Estimates, from a fitted model

For each compound: ML-estimated lattice constant c [Å]; ML-estimated fusion temperature [kelvin]
P-62m Zr₂P₃Ru₄: 3.675 2123
R3 K2Mg2C3O9: 15.54 1095
P63/m Rb2SnSe9Ge3: 10.65 872
I4/mmm HfCu₀.₉Mn₀.₁Ge: 7.32 1730
P6₃/mmc Nb₃Zn₇: 8.48 1540
P-3m1 Ce₂N₂S: 10.28 2094
P4/nmm Bi₂Se₂O: 15.25 996
I-4 MnAu₂F₈: 9.71 559
P3 Ca₆Ge₂H₆O₁₃: 6.29 1362
P-3m1 Rb₃EuV₂O₈: 8.08 1507
P4/nmm RbCa₀.₀₁Mn₀.₉₉Sb: 8.97 1137
P4/nmm AgNi3P: 5.29 1222
P6/mmm TmAlSi: 6.11 1752
P6/mmm GdMn6Ni6: 5.10 1493
P-3m1 Cs₃Bi₁.₃Sb₀.₇Br₉: 10.02 937
I4mm PrAlSi3: 15.03 1251
R-3 Ba3Ga2Ta6H6O18: 18.89 1354
P6/mmm ScZnGe: 4.944 1561
P-3m1 Na3V2InO8: 7.32 1282
P-6 Sc₂Co₁₂O₇: 5.64 1516
P4₂/nbc NaLa(Te₂O₅)₂: 13.02 1102
P4/nmm YCoAsO: 8.26 1810
I4/mmm NdMnZn₁₁: 6.74 1101
P4/nmm EuCaSbO: 12.71 1746
P-62m Cs₂ReF₉: 6.85 516
P4/nmm Nd₃Co₂₉B₁₀P₄: 6.98 1639
I-4 OHg(SCN)₄: 6.76 423
I4₁/acd NbAsSe₄: 15.26 987